Properties predicted by machine learning (not first-principles results).

At the ML-DFT (r2SCAN) level, Ti3Rh5 on GaN(10-10) shows an interface energy E_int of 1.26 J m-2. At the ML-DFT (r2SCAN) level, the Ta2C/AlN(10-10) interface shows an interface energy E_int of 2.49 J m-2. At the ML-DFT (r2SCAN) level, YRh5 on InGaAs2(001) shows an interface energy E_int of -0.66 J m-2. At the ML-DFT (r2SCAN) level, the Y2C/AlGaAs2(001) interface shows an interface energy E_int of -1.53 J m-2. At the ML-DFT (r2SCAN) level, the YCu2/CdSe(10-10) interface shows an interface energy E_int of -1.22 J m-2. At the ML-DFT (r2SCAN) level, the NbZn3/CdSe(0001) interface shows an interface energy E_int of 0.65 J m-2. At the ML-DFT (r2SCAN) level, ZrIr3 on 3C-SiC(110) shows an interface energy E_int of 1.94 J m-2. At the ML-DFT (r2SCAN) level, MgGa2 on GaP(001) shows an interface energy E_int of 0.58 J m-2. According to ML-DFT (r2SCAN), Ti3SiC2 on ZnSe(001) has an interface energy E_int of -1.39 J m-2. At the ML-DFT (r2SCAN) level, the W/BAs(110) interface shows an interface energy E_int of 2.12 J m-2. According to ML-DFT (r2SCAN), NiGe on InGaP2(110) has an interface energy E_int of 0.97 J m-2. At the ML-DFT (r2SCAN) level, the Cr3Si/ZnSe(001) interface shows an interface energy E_int of 2.09 J m-2. At the ML-DFT (r2SCAN) level, Ti3Ga on Si(110), with segregated Mg shows an interface energy E_int of 0.11 J m-2. At the ML-DFT (r2SCAN) level, the Zr5Pb3/InAlP2(001) interface shows an interface energy E_int of -0.59 J m-2. According to ML-DFT (r2SCAN), Hf3Si2 on 6H-SiC(0001) has an interface energy E_int of 1.80 J m-2. According to ML-DFT (r2SCAN), the Sc5Si3/3C-SiC(001) interface has an interface energy E_int of 1.85 J m-2.